- K2NaMnO4 (C2/m): ML-r2SCAN+U shifted to the HSE06 gap photon energy at which the direct absorption coefficient reaches 10 μm⁻¹ 4.08 eV
- Al4 Mg8 O19 Ru2 (C2/m, No. 12): ML-r2SCAN shifted to the HSE06 gap photon energy at which the direct absorption coefficient reaches 10 μm⁻¹ 3.26 eV
- Ac1 Al1 Ga1 Rb3 S3 Te3 (C2/m, No. 12): ML-r2SCAN+rVV10 shifted to the HSE06 gap photon energy at which the direct absorption coefficient reaches 10 μm⁻¹ 3.40 eV
- O3 Ra1 Ti1 (P6_3/mmc, No. 194): ML-r2SCAN shifted to the HSE06 gap photon energy at which the direct absorption coefficient reaches 10 μm⁻¹ 4.27 eV